A fitted model's guesses for possibly hypothetical materials:

When glassy (Al2O3)0.709(GeO2)0.291 is calculated with ML-DFT-r2SCAN (remark: a learned potential made the glass), the static dielectric constant is 9.
When β-Ga2O3/β-AlInxGa1−xO3 (x = 0.25) grown on β-Al0.75Ga1.25O3(010) is calculated with an ML model of a dielectric-dependent hybrid+SOC (remark: this method failed a lab check), the VBO (β-Ga2O3 relative to β-AlIn0.25Ga0.75O3) is 0.1 eV.
We ran ML-DFT-r2SCAN on Nb3Au2 on GaN(10-10) and found that its specific interfacial energy is 1.1 J m⁻².
We ran ML-r²SCAN with HSE06 band edges on an O vacancy defect in Na7O2Br3 (I4/mmm, tetragonal) (remark: further charges may be stable) and found that its transition level ε(+1/0) measured from the VBM is 2.9 eV.
When the (001) facet of Si3C (P-4m2, tetragonal) is calculated with ML-DFT-PBEsol, the surface energy γ is 1.2 J m⁻².
When the (101) facet of Mg2Co4Si (P4/mmm, tetragonal) is calculated with ML-DFT-r2SCAN, the vacuum work function is 3.7 eV.
When CsK3Br4 (Cmmm) is calculated with ML-r²SCAN+rVV10, the m_h is 2.9 mₑ.
When ZnSbO4 (P21/c, monoclinic) is calculated with ML-DFT-HSE06, the estimated E_g is 1.7 eV.
When amorphous Ta85Hf8Si7 oxide is calculated with ML-DFT-r2SCAN (remark: a learned potential made the glass), the static dielectric constant is 17.
When Sr2ScGeTe5 (Cmc21, orthorhombic) is calculated with ML-DFT-r2SCAN, the formation energy is -1.3 eV/atom.
When holmium nitride (F-43m, cubic) is calculated with ML-DFT-HSE06, the formation energy is -1.6 eV/atom.
We ran ML-r²SCAN+rVV10 on LaZnSbSe (R-3m, rhombohedral) (300 K) and found that its monoisotopic lattice thermal conductivity is 2.3 W/mK.
When a crystalline MnCr electrode on a-ZrO2, with 2 O/nm² at the interface is calculated with ML-DFT-r2SCAN (remark: a learned potential made the glass; this method failed a lab check), the gate electrode EWF is 4.1 eV.
When glassy Ge23Sb34Te6S37 (at.%) is calculated with ML-DFT-r2SCAN (remark: a learned potential made the glass), the static dielectric constant is 23.
We ran ML-DFT-r2SCAN on KBaBiHgO6 (I-4m2, tetragonal) and found that its effective mass of electrons is 0.6 mₑ.
When the a-Tm0.9Zn0.1O1.45–GaN interface is calculated with ML-r²SCAN with hybrid band edges (remark: a learned potential made the glass; this method failed a lab check; 4f levels left out), the conduction-edge offset (barrier for electrons) is 1.2 eV.
When Mo2B on GaSb(110) is calculated with ML-DFT-r2SCAN, the specific interfacial energy is 1.5 J m⁻².
When O on As's site in BaAs2 (Pc) is calculated with ML-DFT-HSE06 (remark: further charges may be stable), the transition level ε(+1/0) measured from the VBM is 0.3 eV.
When ZrSi2(010) [Cmcm]/CaO(100) [Fm-3m] is calculated with ML-r²SCAN+rVV10 (remark: this method failed a lab check), the interfacial work of separation is 1.1 J m⁻².
When InxGa1−xAs (x = 0.25)/AlP grown on AlAs0.25P0.75(001) is calculated with ML-HSE06+SOC (remark: this method failed a lab check), the CBO (AlP relative to In0.25Ga0.75As) is -0.2 eV.
We ran ML-DFT-r2SCAN on Li5AlCl8 (Cmmm) and found that its modulus of rigidity (G) is 17 GPa.
We ran ML-DFT-r2SCAN on Mg4MnRh5 (P4/mmm, tetragonal) and found that its bulk elastic modulus is 134 GPa.
When Hf5GaSn3 (P63/mcm, hexagonal) is calculated with ML-DFT-r2SCAN, the intrinsic resistivity at 300 K is 60 μΩ cm.
We ran ML-r²SCAN+D3 on amorphous Sb21S31Te48 (remark: a learned potential made the glass) and found that its estimated band gap (tail states excluded) is 1.0 eV.
We ran ML-r²SCAN with HSE06 band edges on Eu substituting for Hg in Ag2HgGeSe3S (Cm, monoclinic) (remark: further charges may be stable) and found that its transition level ε(+1/0) measured from the VBM is 0.3 eV.
When glassy La19Si18Te13Se50 (at.%) is calculated with ML-DFT-r2SCAN (remark: a learned potential made the glass), the static dielectric constant is 15.
We ran ML-DFT-r2SCAN on a neutral Y vacancy in Y7Ir16SbO48 (P-31m) (Y-rich) and found that its energy of formation is 10.5 eV.
When MgCl2(0001) [P-3m1]/FeP2(001) [Pnnm] is calculated with ML-r²SCAN+rVV10 (remark: this method failed a lab check), the interfacial work of separation is 0.2 J m⁻².
When glassy Hf0.91Al0.09O0.839N0.744 is calculated with ML-r²SCAN with HSE06's shift (remark: a learned potential made the glass; this method failed a lab check), the estimated Tauc gap is 3.3 eV.
We ran ML-r²SCAN+U on Ni6MoO8 (Fm-3m, cubic) and found that its estimated E_g is 1.3 eV.
When BiNiO(SbO4) (P-1, triclinic) is calculated with ML-HSE06, on the structure from r²SCAN+U, the ε_∞ is 4.4.
We ran ML-r²SCAN+rVV10 on Sc2NiO (Cmcm, orthorhombic) and found that its estimated E_g is 0.0 eV.